{"compound": "Pt₃Si", "space_group": "No. 139", "method": "ML-r2SCAN", "states at Fermi level [per eV per atom]": 0.304}
{"compound": "Al4MgZr15N20", "space_group": "Pm", "method": "ML-r2SCAN", "states at Fermi level [per eV per atom]": 0.193}
{"compound": "CaGeBi₂Pt₈", "space_group": "No. 129", "method": "ML-r2SCAN", "states at Fermi level [per eV per atom]": 0.426}
{"compound": "BaCu₇Ru₁₄", "space_group": "No. 189", "method": "ML-r2SCAN", "states at Fermi level [per eV per atom]": 0.72}
{"compound": "Zn₃Si₂Ni₄Pt₆W", "space_group": "No. 6", "method": "ML-r2SCAN", "states at Fermi level [per eV per atom]": 0.427}
{"compound": "La₂SbIn", "space_group": "No. 123", "method": "ML-r2SCAN+rVV10", "states at Fermi level [per eV per atom]": 0.564}
{"compound": "MgRh₃Al₂", "space_group": "No. 164", "method": "ML-r2SCAN", "states at Fermi level [per eV per atom]": 0.196}
{"compound": "SrPdGa", "space_group": "No. 194", "method": "ML-r2SCAN", "states at Fermi level [per eV per atom]": 0.62}
{"compound": "Sr2RhCuGe4", "space_group": "Amm2", "method": "ML-r2SCAN", "states at Fermi level [per eV per atom]": 0.402}
{"compound": "MgSn₅Al₂", "space_group": "No. 71", "method": "ML-r2SCAN", "states at Fermi level [per eV per atom]": 0.419}
{"compound": "TaWS₄", "space_group": "No. 187", "method": "ML-r2SCAN", "states at Fermi level [per eV per atom]": 0.314}
{"compound": "RuPtIn₂", "space_group": "No. 225", "method": "ML-r2SCAN+rVV10", "states at Fermi level [per eV per atom]": 0.425}